Output of a DFT surrogate for possibly hypothetical materials (not calculations)

When non-crystalline SiO2-B2O3-Li2O (molar ratio 71.8:19.2:9) is calculated with ML-r²SCAN+rVV10 (remark: a learned potential made the glass), the Young's modulus is 52.2 GPa.

When amorphous Ge41Si13Y21Se25 is calculated with ML-r²SCAN+rVV10 (remark: a learned potential made the glass), the Young's modulus is 64 GPa.

We ran ML-r²SCAN+rVV10 on non-crystalline As63Se37 (remark: a learned potential made the glass) and found that its Young's modulus is 18.3 GPa.

We ran ML-r²SCAN+rVV10 on non-crystalline La2O3-Ta2O5-ZrO2-TeO2 (molar ratio 41.2:34.2:15.8:8.8) (remark: a learned potential made the glass) and found that its Young's modulus is 85 GPa.

When a-Fe71B15Nb14 is calculated with ML-DFT-r2SCAN (remark: a learned potential made the glass; the modulus is about 15% above a fully relaxed glass's), the Young's modulus is 157 GPa.

We ran ML-r²SCAN+rVV10 on amorphous Al68Sb32 oxide (remark: a learned potential made the glass) and found that its Young's modulus is 141 GPa.

When a-Fe72P16Si12 is calculated with ML-DFT-r2SCAN (remark: a learned potential made the glass; the modulus is about 15% above a fully relaxed glass's), the Young's modulus is 156 GPa.

We ran ML-r²SCAN+rVV10 on non-crystalline Se53Ge29Ti18 (remark: a learned potential made the glass) and found that its Young's modulus is 31.6 GPa.